Learned estimates of DFT results for materials that may not exist (not first-principles results).

* Rh$_{10}$As$_4$Ga (space group R$\bar{3}$m, #166): ML-r²SCAN interband ε2 (2 eV) 15.2